Machine-learned estimates follow: all values approximate what the named method would give, and none is a calculation or measurement. Some random noise has been added.

As for the interface between Ag(111) and α-cristobalite-type SiO2(101) containing 11.0 atoms/nm² of F (remark: not checked against measurements), the work of adhesion (energy per area to part the interface into relaxed surfaces, leaving the impurity where the energy is lower) with ML-r2SCAN comes out at about 0.8 J/m².
ML-HSE06 puts the association energy (energy released on pairing, with all species neutral) for interstitial Na as a nearest neighbour of an interstitial Na atom in zinc-blende ZnS at about 0.8 eV.
Note on Ni(111) on rutile-type RuO2(110) with C at an areal density of 10.2 nm^-2 trapped beneath the film (remark: this method has passed no lab check, and failed one on pairs that react): relaxed separation energy per unit area with ML-r2SCAN+rVV10 is 2.2 J/m2.
The short answer is that the ML-r2SCAN+rVV10 interfacial work of separation for In(101) bonded to Si2N2O(010) (sinoite structure) with C at a dose of 1.2e15 cm^-2 in between (remark: this method failed its lab check) is 1.2 J/m2.
[ML-r2SCAN] The solute segregation energy (energy with the dopant at its preferred interface site less that with it in the semiconductor) for one Sc atom in an interstitial position located at the Si(001)/Pt3Pb boundary (remark: an idealized interface) is -2.7 eV.
We report the ML-HSE06 neutral-pair binding energy (positive when the pair is more stable than its separate neutral parts) for the B interstitial and Cl occupying one Si site side by side in Si (Fd-3m) as about 3.7 eV.
Based on ML-r2SCAN+rVV10, the interfacial work of separation for Sb(0001) on PdCoO2(01-12) (delafossite structure) with a sheet density of 5.8e14 Cl atoms per cm² trapped beneath the film (remark: this method has passed no lab check, and failed one on pairs that react) is estimated at 0.8 J/m².
Estimated segregation energy per atom (most stable interface position minus a position inside the semiconductor) for the Mn_i defect at the TaV2/Si(110) interface (remark: an idealized interface) (ML-r2SCAN): -4.3 eV.
